{"formula": "Ge0.9375Sn0.0625/Si0.78125Ge0.21875 on Si(110)", "xc": "ML-HSE06 + SOC", "remark": "this method failed a lab check", "conduction band offset ΔEc (positive if lower in Ge₀.₉₃₇₅Sn₀.₀₆₂₅) [eV]": 0.1}
{"formula": "monoclinic BiFrCl₄", "sg": "C2/c", "xc": "ML-r2SCAN+rVV10", "effective mass (holes) [m₀]": 3}
{"formula": "PbHfO₃–BaₓPb₁₋ₓSnO₃ (x = 0.5) heterointerface, strained to KNbO₃ (001)", "xc": "an ML model of a dielectric-dependent hybrid + SOC", "remark": "this method failed a lab check", "valence band offset ΔEv (positive if lower in Ba₀.₅Pb₀.₅SnO₃) [eV]": 0.7}
{"formula": "rhombohedral Al₇ScO₁₂", "sg": "R3̄", "xc": "ML-r2SCAN+rVV10", "formation energy [eV per atom]": -3.4}
{"formula": "Fm-3m HfO2(111) on I-42d ZnCN2(110)", "xc": "ML-r2SCAN+rVV10 with HSE06 band edges", "valence band offset ΔEv (positive if lower in ZnCN₂) [eV]": -0.8}
{"formula": "monoclinic InAgTeS", "sg": "Cc", "case": "Sn(In), in the growth that favours it most", "xc": "ML-r2SCAN+rVV10 with HSE06 band edges", "remark": "further charges may be stable", "formation energy for EF in the middle of the band gap [eV]": 0.4}
{"formula": "cubic YbRbFr₂Cl₆", "sg": "Fm3̄m", "xc": "ML-r2SCAN+rVV10", "average electron effective mass [m₀]": 26}
{"formula": "triclinic Ag₉Fe₅As₆O₂₇", "sg": "P1̄", "xc": "ML-r2SCAN+U", "modulus of elasticity in shear [GPa]": 28}
{"formula": "amorphous Ta80Si20 oxide", "xc": "ML-DFT-r2SCAN", "remark": "a learned potential made the glass", "static relative permittivity": 14}
{"formula": "amorphous Ni88Ti12 oxide", "xc": "ML-r2SCAN+rVV10", "remark": "a learned potential made the glass", "formation energy per atom (E_form) [eV per atom]": -1.7}
{"formula": "Sr3CdO4", "sg": "Cmmm", "xc": "ML-r2SCAN and r2SCAN+rVV10", "high-frequency dielectric constant": 3.9}
{"formula": "SrNi4O8", "sg": "R-3m", "case": "(0001) surface", "xc": "an ML model of the study of adsorption in HSE06 (starting from r2SCAN's structures)", "E_ads of HCOO (HSE06) [eV]": -1.3}
{"formula": "orthorhombic ordered Hf₀.₅Zr₀.₅Si", "sg": "Pmc2₁", "xc": "ML-DFT-r2SCAN", "plasma energy ħω_p [eV]": 2.8}
{"formula": "triclinic AuBiS₂", "sg": "P1", "case": "P(S)", "xc": "ML-DFT-HSE06", "remark": "further charges may be stable", "acceptor level (0/-) above Ev [eV]": 0.2}
{"formula": "AuAl2 on SiGe(001)", "xc": "ML-DFT-r2SCAN", "interfacial energy per unit area (γ_int) [J m-2]": 1.0}
{"formula": "Ga₂₂Se₇₈ glass", "xc": "ML-r2SCAN+D3", "remark": "a learned potential made the glass", "formation energy per atom (ΔEf) [eV per atom]": -0.2}